{"compound": "Li2NiN", "space_group": "No. 164", "system": "(10-11) surface plane", "method": "ML-r²SCAN", "work function [eV]": 2.50}
{"compound": "ordered Mg0.5Zn0.5SbNbO6", "space_group": "No. 8", "method": "ML-HSE", "predicted band gap [eV]": 3.93}
{"compound": "BaY2Sc2CdO8", "space_group": "No. 143", "system": "calculated at 300 K", "method": "ML-r²SCAN", "isotopically pure lattice thermal conductivity [W/(m K)]": 2.84}
{"compound": "amorphous As25Ga7Se68", "method": "an ML model of a learned potential", "density [g/cm³]": 4.31}
{"compound": "Ga0.5625In0.4375As/GaSb0.4375P0.5625 heterostructure (substrate: GaAs(001))", "method": "ML-HSE06 + SOC", "remark": "this method failed a lab check", "hole barrier from the first layer into the second [eV]": -0.16}
{"compound": "lanthanum arsenide (LaAs)", "space_group": "No. 225", "system": "point defect V(La)[0], in the lanthanum-rich limit", "method": "ML-r²SCAN", "formation energy [eV]": 7.03}
{"compound": "a-GeAsSeO (atomic ratio Ge:As:Se:O = 23:15:10:52)", "method": "an ML model of a learned potential", "density [g/cm³]": 3.60}
{"compound": "Ta5V3Au6C3", "space_group": "I4mm", "method": "ML-r²SCAN", "predicted band gap [eV]": 0.00}
{"compound": "4H-SiC(0001) covered by Cr3Ge", "method": "ML-r²SCAN", "interface energy [J/m²]": 2.46}
{"compound": "AuNb2Te4", "space_group": "No. 156", "method": "ML-r2SCAN+rVV10", "shear modulus [GPa]": 23.9}
{"compound": "Cs2Ba10Hf6U5O34", "space_group": "No. 2", "method": "ML-HSE", "electronic permittivity": 4.25}
{"compound": "amorphous Ge32S62Te6", "method": "ML-r2SCAN+rVV10", "remark": "a learned potential made the glass", "Young's modulus [GPa]": 15.5}
{"compound": "Zr3Ti2Mn3Cu8", "space_group": "No. 9", "method": "ML-r²SCAN", "plasma frequency [eV]": 2.06}
{"compound": "amorphous SiO2/HfO2 with a dipole layer of Te oxide (10.9×10¹⁴ cations/cm²)", "method": "ML-r²SCAN", "remark": "a learned potential made the glass; this method failed a lab check; the HfO2 is largely crystalline", "threshold shift [V]": -0.913}
{"compound": "Fm-3m Rb2Se(111) on Fm-3m Rb2S(110)", "method": "ML-r2SCAN+rVV10 with HSE06 band edges", "valence offset (film less substrate) [eV]": 0.07}
{"compound": "rock salt-structured CaO(110) with a TiN(001) overlayer", "method": "ML-r2SCAN+rVV10", "remark": "this method failed a lab check", "work of separation [J/m²]": 1.27}
{"compound": "RbAlMo2O8", "space_group": "C2/c", "method": "ML-r2SCAN+U and HSE06", "electronic permittivity": 2.81}
{"compound": "Mn3Co2Ge5", "space_group": "No. 11", "method": "ML-r²SCAN", "shear modulus [GPa]": 64}
{"compound": "BeNb–Al2O3 interface", "method": "ML-r²SCAN", "remark": "a learned potential made the glass; this method failed a lab check", "effective work function [eV]": 3.81}
{"compound": "Hf6RePb2", "space_group": "No. 189", "system": "Re_Hf + Hf_Re antisite pair, charge: 0", "method": "ML-r²SCAN", "energy to exchange two nearby atoms [eV]": 2.35}
{"compound": "SrTa2O6(100) on an AgGaS2(110) substrate, fit 2", "method": "ML-r2SCAN+rVV10", "remark": "this method failed a lab check", "work of separation [J/m²]": 0.91}
{"compound": "c-BN(110) with a NbBO4(100) overlayer", "method": "ML-r2SCAN+rVV10 with HSE06 band edges", "valence offset (film less substrate) [eV]": -1.68}
{"compound": "gallium borate (GaBO3)", "space_group": "No. 152", "system": "point defect V(O)[0], in the oxygen-rich limit", "method": "ML-HSE", "formation energy [eV]": 4.86}
{"compound": "GeTaF7", "space_group": "No. 11", "system": "(11-3) surface plane", "method": "ML-r2SCAN+rVV10", "surface energy [J/m²]": 0.27}
{"compound": "TaP(001) on a Ru(10-10) substrate, fit 2", "method": "ML-r2SCAN+rVV10", "remark": "this method failed a lab check", "work of separation [J/m²]": 5.74}
{"compound": "Co2NiGa2", "space_group": "No. 63", "method": "ML-r²SCAN", "bulk modulus [GPa]": 178}
{"compound": "CsAsGe2S6", "space_group": "No. 4", "method": "ML-r2SCAN+rVV10", "electron effective mass [electron masses]": 1.24}
{"compound": "AgInTe2(110) covered by Sn(100)", "method": "ML-r2SCAN+rVV10 with HSE06 band edges", "remark": "this method failed a lab check", "electron barrier [eV]": 0.24}
{"compound": "EuTiCr3As5", "space_group": "No. 166", "method": "ML-r²SCAN", "plasma frequency [eV]": 2.09}
{"compound": "Nb4SiC3 MAX phase", "system": "(10-16) surface plane", "method": "ML-GGA-PBEsol", "work function [eV]": 3.83}
{"compound": "Ca3CuAg2", "space_group": "No. 164", "system": "(11-20) surface plane", "method": "ML-r²SCAN", "work function [eV]": 2.88}
{"compound": "melt-quenched amorphous Zn₀.₆₂Ge₀.₃₄Al₀.₀₄O₁.₃₆", "method": "ML-r2SCAN+rVV10", "remark": "a learned potential made the glass", "formation energy [eV/atom]": -1.73}